Machine-learning estimates, not calculations

According to ML-predicted r2SCAN+rVV10, P63/mmc Ru(0001) on I4/mmm Li2CN2(101) (remark: this method failed a lab check: work of separation) has a work of separation of 0.83 J/m^2.
According to ML-predicted r2SCAN+rVV10, tetragonal Hf5Te4(110)/cubic cadmium telluride (110) (remark: this method failed a lab check: work of separation) has a work of separation of 0.48 J/m^2.
At the ML-predicted r2SCAN+rVV10 level, rhombohedral molybdenum disulfide (0001)/palmierite-type Ba3P2O8(01-15) shows a work of separation of 0.39 J/m^2.
At the ML-predicted r2SCAN+rVV10 level, Pt3Sn(111) bonded to beryllium aluminate (101) (olivine structure) (remark: this method failed a lab check: a work of adhesion's change between two substrates) shows a work of separation of 1.31 J/m^2.
At the ML-predicted r2SCAN+rVV10 level, P-6m2 MoP(10-10) on Pm-3m MgAu(111) shows a work of separation of 1.84 J/m^2.
At the ML-predicted r2SCAN+rVV10 level, fcc copper(100)/rhombohedral thallium bismuth telluride (10-14) (remark: this method failed a lab check: work of separation) shows a work of separation of 1.47 J/m^2.
According to ML-predicted r2SCAN+rVV10, B2 TiTc(110)/L12 ThRh3(110) has a work of separation of 4.59 J/m^2.
According to ML-predicted r2SCAN+rVV10, cubic zirconium dodecaboride (110)/tetragonal zirconia(100) (remark: this method failed a lab check: work of separation) has a work of separation of 2.62 J/m^2.